- Ni2(AsO4)Cl (space group P21/m), at 300 K: ML-r2SCAN+U coherence contribution to lattice thermal conductivity in percent 5.8
- CaTa2O11P2 (space group No. 15), absolute temperature 300 K: ML-r²SCAN coherence contribution to lattice thermal conductivity in percent 15.0
- Sr2Si5Pd3Se6S8 (space group No. 4), absolute temperature 300 K: ML-r2SCAN+rVV10 coherence contribution to lattice thermal conductivity in percent 28.8
- LaNO3 (space group No. 148), absolute temperature 300 K: ML-r²SCAN coherence contribution to lattice thermal conductivity in percent 23.5
- RhTaSb (space group No. 216), absolute temperature 300 K: ML-r²SCAN coherence contribution to lattice thermal conductivity in percent 1.9
- Sr2Pt3O8 (space group R-3m), at 300 K: ML-r²SCAN coherence contribution to lattice thermal conductivity in percent 1.3
- Ti2LaNaO6 (space group No. 146), absolute temperature 300 K: ML-r²SCAN coherence contribution to lattice thermal conductivity in percent 24.8
- Sn2CdBeP4 (space group No. 82), absolute temperature 300 K: ML-r2SCAN+rVV10 coherence contribution to lattice thermal conductivity in percent 0.0
- CdP4 (space group P41212), at 300 K: ML-r²SCAN coherence contribution to lattice thermal conductivity in percent 16.8
- Rb2GdCl5 (space group I41/a), at 300 K: ML-r²SCAN coherence contribution to lattice thermal conductivity in percent 37.4
- GaScZn3O6 (space group No. 160), absolute temperature 300 K: ML-r²SCAN coherence contribution to lattice thermal conductivity in percent 1.8
- Zr3YF15 (space group No. 167), absolute temperature 300 K: ML-r²SCAN coherence contribution to lattice thermal conductivity in percent 37.7
- PdNiSr3O6 (space group No. 167), absolute temperature 300 K: ML-r²SCAN coherence contribution to lattice thermal conductivity in percent 14.8
- Ra5Cr3O12Cl (space group P63), at 300 K: ML-r2SCAN+U coherence contribution to lattice thermal conductivity in percent 32.4
- Bi2Ba2O2Se3 (space group No. 12), absolute temperature 300 K: ML-r2SCAN+rVV10 coherence contribution to lattice thermal conductivity in percent 9.6
- Sn2CdBeAs4 (space group No. 121), absolute temperature 300 K: ML-r²SCAN coherence contribution to lattice thermal conductivity in percent 0.5